{"formula": "SrNi₂Ge", "sg": "R-3m", "xc": "ML-r2SCAN", "bulk modulus [GPa]": 80}
{"formula": "K₃RbNd₂Sn₂Se₅S₈", "sg": "P2₁", "xc": "ML-r2SCAN+rVV10", "bulk modulus [GPa]": 26.6}
{"formula": "Sr₂LaScO₅", "sg": "P2₁2₁2₁", "xc": "ML-r2SCAN", "bulk modulus [GPa]": 104}
{"formula": "Zr₂IrRh", "sg": "P2₁/m", "xc": "ML-r2SCAN", "bulk modulus [GPa]": 177}
{"formula": "Hf₂V₈Zn₂Ni₉", "sg": "P6", "xc": "ML-r2SCAN", "bulk modulus [GPa]": 178}
{"formula": "SrEuSnP₂", "sg": "Cmmm", "xc": "ML-r2SCAN", "bulk modulus [GPa]": 44.5}
{"formula": "Rh3AlC", "sg": "Pm-3m", "xc": "ML-r2SCAN", "bulk modulus [GPa]": 253}
{"formula": "Sc4Ru3Si", "sg": "P4/mmm", "xc": "ML-r2SCAN", "bulk modulus [GPa]": 139}
{"formula": "Li₂Ni₁₀N₃F₁₃", "sg": "I4/mmm", "xc": "ML-r2SCAN+rVV10", "bulk modulus [GPa]": 127}
{"formula": "Ag₂OF", "sg": "P-3m1", "xc": "ML-r2SCAN", "bulk modulus [GPa]": 91}
{"formula": "CsTlGeTe₅", "sg": "I4/mcm", "xc": "ML-r2SCAN+rVV10", "bulk modulus [GPa]": 21.4}
{"formula": "La4ZnPd3", "sg": "Pmm2", "xc": "ML-r2SCAN", "bulk modulus [GPa]": 62}
{"formula": "La₁₆YNi₇Cu₈O₄₈", "sg": "P-1", "xc": "ML-r2SCAN+U", "bulk modulus [GPa]": 166}
{"formula": "Sr8As5I", "sg": "I-4", "xc": "ML-r2SCAN+rVV10", "bulk modulus [GPa]": 37.9}
{"formula": "ScOsCu", "sg": "Pnma", "xc": "ML-r2SCAN", "bulk modulus [GPa]": 162}
{"formula": "Y₂₁Lu₃B₈O₄₈", "sg": "Ama2", "xc": "ML-r2SCAN", "bulk modulus [GPa]": 150}